Approximate values from a learned model for real and hypothetical materials

Sb (01-12)/single-layer phosphorene junction by ML-r2SCAN+rVV10 → Wad (unrelaxed) 0.4 J m-2
KReO4 in Pbcn by ML-r2SCAN+rVV10 → bulk elastic modulus 23 GPa
SrTiO3/SrSnO3 on SrZrO3(001) by an ML model of a dielectric-dependent hybrid + SOC (remark: this method failed a lab check) → valence band offset ΔEv (positive if lower in SrSnO3) 1.0 eV
Sr2NiTeO6 in Cmce, at 300 K by ML-r2SCAN+U → isotopically pure lattice thermal conductivity 2.1 W/(m·K)
cubic manganese metal in P4_132, dilute Si solute by ML-DFT-r2SCAN → heat of solution ΔH_sol from the pure element -0.8 eV
cubic Ca3Y17Bi5P2Se13 in Pm-3m by ML-r2SCAN+rVV10 → predicted band gap 0.0 eV
WMo2Se6 in P3m1 by ML-r2SCAN+rVV10 (remark: without LO-TO splitting) → highest Γ-point phonon frequency 364 cm⁻¹
triclinic N10H13Cl3S2Te in P-1 by ML-r2SCAN+rVV10 → effective mass (holes) 7 mₑ
orthorhombic AgNi3Al4(1 3 0) in Cmmm by ML-DFT-r2SCAN → specific surface energy 1.5 J m-2
Tl in contact with 4H-SiC (0001) by ML-r2SCAN with HSE06 band edges (remark: this method failed a lab check) → Schottky barrier height for electrons 1.1 eV
CaLaYS4 in Pcca by ML-DFT-r2SCAN → r2SCAN electronic dielectric constant 5.7
largely disordered CdPt–a-HfO2 interface by ML-DFT-r2SCAN (remark: a learned potential made the glass) → W_sep (unrelaxed) 1.4 J m-2